Machine-learning estimates for real and hypothetical materials (not simulated directly)

Task: estimate the ML-r2SCAN result for hexagonal Au2Bi2CuKLaSc (P63/mcm).
Answer: bulk modulus B0 45.0 GPa

Q: What does an ML model of the study of adsorption in HSE06+D4 (starting from r2SCAN's structures) give for the (11-1) surface of Zn2Ga2S5 (C2)?
A: The hydrogen adsorption energy E_ads at the HSE06-D4 level is 0.93 eV.

Task: estimate the ML model of a dielectric-dependent hybrid + spin-orbit coupling result for the interface of AgTa0.25Nb0.75O3 with KNbO3, (001) orientation, at the in-plane lattice constant of KNbO3 (remark: this method failed a lab check).
Answer: conduction band offset of KNbO3 with respect to AgTa0.25Nb0.75O3 -0.11 eV

Q: What does ML-r2SCAN+rVV10 give for a stack of two RuOCl2 monolayers (remark: this method failed a lab check)?
A: The work of adhesion (Wad) is 0.270 J/m².

Q: What does ML-r2SCAN give for γ-brass Pd2Zn11?
A: The predicted VBM–CBM gap is 0.00 eV.

Q: What does ML-r2SCAN+rVV10 with HSE06 band edges give for the Co (0001)/Sc2O3 (110) interface?
A: The Schottky barrier height for electrons is 2.24 eV.

Q: What does an ML model of a dielectric-dependent hybrid + spin-orbit coupling give for the interface of β-(In0.25Ga0.75)2O3 with β-Al0.75In0.5Ga0.75O3, (−201) orientation, at the in-plane lattice constant of β-AlGaO3 (remark: this method failed a lab check)?
A: The conduction band offset of β-Al0.75In0.5Ga0.75O3 with respect to β-In0.5Ga1.5O3 is 0.36 eV.

Task: estimate the ML-r2SCAN with HSE06 band edges result for aluminum on the zinc site in tetragonal Cu2S4SnZn (I-42m) (in the growth regime where the defect forms most readily) (remark: further charges may be stable).
Answer: defect formation energy at mid-gap 0.41 eV

Task: estimate the ML-r2SCAN with HSE06's shift result for amorphous Si77Ca12Mo11 oxide (remark: a learned potential made the glass; this method failed a lab check).
Answer: predicted Tauc gap 4.63 eV

Task: estimate the ML-r2SCAN+rVV10 result for tetragonal Ba6Bi13Cu5Pd10 (I4122).
Answer: plasma frequency 2.89 eV

Task: estimate the ML-r2SCAN result for glassy 67.4GeO2-25.7SrO-7Sc2O3 (mol%) (remark: a learned potential made the glass).
Answer: formation energy -2.54 eV/atom

Task: estimate the ML model of the study of a defect (r2SCAN, against HSE06's band edges) result for N on O's site in MgAlBO4 (Pnma) (remark: further charges may be stable).
Answer: formation energy of the defect with the Fermi level at mid-gap, under growth conditions that favour it 1.89 eV

Q: What does ML-r2SCAN+rVV10 with HSE06 band edges give for the Al3Sc (111)/Nb2O5 (100) interface?
A: The Schottky barrier height for electrons is 0.32 eV.

Task: estimate the ML-HSE06 + spin-orbit coupling result for the interface of Al0.25Ga0.75As0.375P0.625 with AlAs, (001) orientation, at the in-plane lattice constant of In0.4375Al0.5625P (remark: this method failed a lab check).
Answer: conduction band offset of AlAs with respect to Al0.25Ga0.75As0.375P0.625 -0.08 eV

Task: estimate the ML-r2SCAN result for YbOs2 (P63/mmc).
Answer: elastic shear modulus 54 GPa

Q: What does ML-r2SCAN+rVV10 give for a (02-21)-oriented surface of rhombohedral ordered Tl2Hg0.5Cd0.5Te (R-3m)?
A: The E_surf is 0.38 J/m².

Q: What does ML-r2SCAN with HSE06 band edges give for an oxygen-site vacancy in monoclinic AgOSrTe (P21/c) (in the growth regime where the defect forms most readily) (remark: further charges may be stable)?
A: The defect formation energy at mid-gap is 1.48 eV.

Task: estimate the ML-r2SCAN with HSE06 band edges result for the TiP/Si (100) interface, with interfacial F (remark: this method failed a lab check).
Answer: Schottky barrier height for electrons 0.39 eV

Task: estimate the ML-r2SCAN+rVV10 result for Gd2GeCl2 (P-3m1) (at 300 K).
Answer: isotope-pure lattice thermal conductivity (LTC) 5.1 W/(m·K)

Q: What does ML-r2SCAN give for niobium in aluminum at 800 K?
A: The grain-boundary segregation free energy ΔG_seg is -0.36 eV.

Q: What does ML-r2SCAN and r2SCAN+rVV10 give for Rb3SiF7 (P4/mbm)?
A: The ε(0) is 6.46.

Task: estimate the ML-r2SCAN with HSE06 band edges result for nickel on the strontium site in monoclinic O3SeSr (P21/m) (remark: further charges may be stable).
Answer: acceptor ionization energy (0/−) 3.79 eV

Task: estimate the ML-r2SCAN+rVV10 with HSE06 band edges result for antimony on the selenium site in tetragonal GaPSe4 (P-42c) (in the growth regime where the defect forms most readily) (remark: further charges may be stable).
Answer: defect formation energy at mid-gap 1.85 eV

Task: estimate the ML-r2SCAN result for tetragonal Al2Fe2Nd (P-4).
Answer: bulk resistivity at room temperature 117 μΩ·cm

Q: What does ML-r2SCAN+rVV10 give for tetragonal AlAs4BiIn2 (I41md)?
A: The αV/3 at 300 K is 4.9 10⁻⁶/K.

Task: estimate the ML-r2SCAN result for rhombohedral B3MoN9W2 (R3c).
Answer: ε(0) 16.6

Task: estimate the ML-r2SCAN result for a (11-20)-oriented surface of trigonal Ag2Cu4Ga3Ru2Zn11 (P3m1).
Answer: work function 4.56 eV

Q: What does ML-r2SCAN with HSE06's shift give for amorphous Hf80Sc13Ni7 oxide (remark: a learned potential made the glass; this method failed a lab check)?
A: The predicted Tauc gap is 5.05 eV.

Task: estimate the ML-r2SCAN+rVV10 with HSE06 band edges result for the Zn (10-10)/ML PtTe2 contact (remark: this method failed a lab check).
Answer: Schottky barrier height for electrons 0.70 eV

Task: estimate the ML-r2SCAN result for an isolated Ru impurity in cubic Sn (Fd-3m).
Answer: ΔH_sol (elemental solute reference) 2.07 eV

Q: What does ML-HSE06 + spin-orbit coupling give for In0.0625Al0.75Ga0.1875Sb/Al0.375Ga0.625As0.1875Sb0.8125 on GaAs0.5Sb0.5(001) (remark: this method failed a lab check)?
A: The conduction band offset of Al0.375Ga0.625As0.1875Sb0.8125 with respect to In0.0625Al0.75Ga0.1875Sb is 0.14 eV.

Q: What does ML-r2SCAN+rVV10 on a learned potential's paths give for migration of the nitrogen vacancy in monoclinic C18H6Ag2N14 (P21/c) (ion charge: 1, path: the easiest)?
A: The activation energy for migration is 0.89 eV.